Machine-learning estimates, not calculations

[ML-estimated r2SCAN+rVV10] R-3m Bi(0001) on P4/nmm CaHCl(001) (remark: this method failed a lab check: work of separation): work of separation = 0.24 J/m²